About these data: all values are estimated by a machine-learned model of the named method and are neither calculated nor measured. Some random noise has been added.

The predicted neutral-pair binding energy (positive when the pair is more stable than its separate neutral parts) for the Co_Ge substitutional defect in the first coordination shell of an extra vanadium atom between lattice sites in SiGe, ordered as zinc blende (the real alloy is random), using ML-estimated HSE06, is 2.6 eV.
Using ML-estimated HSE06, we find that the association energy (energy released on pairing, with all species neutral) for the first-neighbour pair formed by the C_Ge substitutional defect and the Pd_Si substitutional defect in SiGe (F-43m) is 0.6 eV.
ML-estimated HSE06 predicts the trapping energy (energy released when the neutral cluster binds one more neutral interstitial) for the complex formed when the Li_i defect joins the dopant-decorated vacancy N4V in germanium to be 1.9 eV.
According to ML-estimated HSE06, the association energy (energy released on pairing, with all species neutral) for one Ru atom in an interstitial position paired with one Nb atom in place of a host Si atom at nearest-neighbour distance in Si (Fd-3m) equals about 1.53 eV.
The entry for a single Ti interstitial attached to a single Bi4V defect in silicon (remark: all defects neutral) records the ML-estimated HSE06 interstitial trapping energy as 0.7 eV.
The neutral-state binding energy that ML-estimated HSE06 assigns to Zr at an interstitial site paired with P substituting for Ge at nearest-neighbour distance in SiGe (F-43m) is 0.55 eV.
For the complex formed when an extra Ta atom between lattice sites joins a cluster of four In substituted next to a vacancy in Si (remark: all defects neutral), the ML-estimated HSE06 incremental interstitial binding energy is 1.1 eV.
Modelling a defect pair in SiGe with Br at a site normally held by Si next to Sr substituting for Ge with ML-estimated HSE06, one finds that the defect-pair binding energy (all species neutral, positive for attraction) is 3.2 eV.
Result for one Al atom in an interstitial position held at a dopant-vacancy complex of composition C4V in germanium, ML-estimated HSE06 level, interstitial detachment energy (cost of moving the added interstitial far from the cluster, all species neutral): 5.7 eV.
For reference, the ML-estimated HSE06 pair binding energy (neutral charge states, negative if unbound) for Ru at a site normally held by Si next to an interstitial Na atom in SiGe (F-43m) is 1.1 eV.
Within the ML-estimated HSE06 approximation, the pair binding energy (energy of the isolated neutral defects minus that of the neutral pair) for the 1NN complex of a single Be atom replacing Si with a single Ni atom replacing Si in silicon takes the value 0.3 eV.
